These calculated values have been blurred a little, so none is exact.

Estimated metastable trap depth Ec − Et (+1/0) for a hydrogen interstitial (H_i) in monoclinic ZrO2 (P2_1/c, no. 14) (approximate HSE06): about 0.5 eV.
If you need the metastable trap depth Ec − Et (+1/0) for an oxygen divacancy (Va_O–Va_O) in InGaZnO4 (P2/m, no. 10, ordered arrangement of the alloy atoms), approximate HSE06 gives -0.18 eV.
The metastable trap depth Ec − Et (+6/+5) for C on O's site next to Nb on Zr's site in monoclinic ZrO2 (P21/c) (remark: the host may rearrange around C_O–Nb_Zr(+5); C_O–Nb_Zr(+5) may not be converged), according to approximate HSE06, is about 2.99 eV.
The approximate HSE06 result for the metastable trap depth Ec − Et (+4/+3) of an oxygen divacancy (Va_O–Va_O) in bixbyite In2O3 (Ia-3, no. 206) is 1.50 eV.
At the approximate HSE06 level, the metastable trap depth Ec − Et (0/-1) for the tin-lithium pair (Sn_Hf–Li_i) in monoclinic HfO2 is about 1.11 eV.
As for the hydrogen-hydrogen pair (H_i–H_i) in cubic Sc2O3, the metastable trap depth Ec − Et (-1/-2) with approximate HSE06 comes out at 3.14 eV.
Turning to the nitrogen-titanium pair (N_O–Ti_Hf) in monoclinic HfO2 (remark: the host may rearrange around N_O–Ti_Hf(+5)), the approximate HSE06 metastable trap depth Ec − Et (+5/+4) amounts to 4.5 eV.
In this work, the metastable trap depth Ec − Et (+1/0) for Nb on Zr's site next to interstitial O in monoclinic ZrO2 (P21/c) (remark: Nb_Zr–O_i(+1) is lower with its parts further apart) at the approximate HSE06 level is 2.4 eV.
With approximate HSE06, the metastable trap depth Ec − Et (+4/+3) for the germanium-nitrogen pair (Ge_Al–N_O) in α-Al2O3 (remark: Ge_Al–N_O(+4) may not be converged) is about 7.33 eV.
If approximate HSE06 is used for a vacancy of O next to a vacancy of Zr in HfZrO4 (Pc, an ordered alloy) (remark: v_O–v_Zr(-6) may not be converged), the resulting metastable trap depth Ec − Et (-5/-6) is -0.39 eV.
